# Machine-learning estimates for materials that may not exist

| Formula | Theory | Remark | Electron barrier [eV] |
|---|---|---|---|
| a-Mg2Nb2O7/SiGe3 interface | ML-r²SCAN with hybrid band edges | a learned potential made the glass; this method failed a lab check | 1.4 |
| amorphous La0.8Ti0.2O1.6 on GaN | ML-r²SCAN with hybrid band edges | a learned potential made the glass; this method failed a lab check | 1.8 |
| amorphous Ti0.8La0.2O1.38N0.35 on InAlAs2 | ML-r²SCAN with hybrid band edges | a learned potential made the glass; this method failed a lab check | 0.4 |
| a-Sc0.9Ta0.1O1.37N0.15/GaN interface | ML-r²SCAN with hybrid band edges | a learned potential made the glass; this method failed a lab check | 1.5 |
| a-Pr0.7Ba0.3O0.82N0.35/GaN interface | ML-r²SCAN with hybrid band edges | a learned potential made the glass; this method failed a lab check; 4f levels left out | 0.2 |
| amorphous MgO on InAlAs2 | ML-r²SCAN with hybrid band edges | a learned potential made the glass; this method failed a lab check | 1.3 |
| a-La0.8Hf0.2O1.6/GaN interface | ML-r²SCAN with hybrid band edges | a learned potential made the glass; this method failed a lab check | 1.8 |
| amorphous Si0.5Sc0.5O1.5N0.17 on GaN | ML-r²SCAN with hybrid band edges | a learned potential made the glass; this method failed a lab check | 2.8 |
| a-Hf0.9B0.1O1.95/InP interface | ML-r²SCAN with hybrid band edges | a learned potential made the glass; this method failed a lab check | 2.8 |
| amorphous Dy0.8Mg0.2O1.4 on SiGe3 | ML-r²SCAN with hybrid band edges | a learned potential made the glass; this method failed a lab check; 4f levels left out | 2.2 |
| amorphous Hf0.7Ga0.3O1.59N0.18 on Si3Ge | ML-r²SCAN with hybrid band edges | a learned potential made the glass; this method failed a lab check | 1.4 |
| amorphous Si0.7Mn0.3O1.35 on Si3Ge | ML-r²SCAN with hybrid band edges | a learned potential made the glass; this method failed a lab check | 2.6 |